Calculated results with some random noise added

Compound & Symmetry & System & Method & Complex binding energy (In$_{Hf}^{-1}$ + In$_{Hf}^{-1}$ → (In$_{Hf}$–In$_{Hf}$)$^{-2}$, positive if bound) [eV] \\
\hline
monoclinic hafnium(IV) oxide & P2$_1$/c, No. 14 & In$_{Hf}$–In$_{Hf}$ & approximate HSE06 & -0.19 \\